| Formula | Space group | System | Method | Surface energy [J/m²] |
|---|---|---|---|---|
| Sc4SiS2 | Cmc21 | (310) surface | ML-DFT (r2SCAN) | 1.1 |